Estimated by a model fitted to DFT

surrogate r2SCAN+rVV10 predicts that Ru5Si3 (010)/BaO (100) (remark: this method failed a lab check: work of separation) has a W_sep of 1.57 J/m2.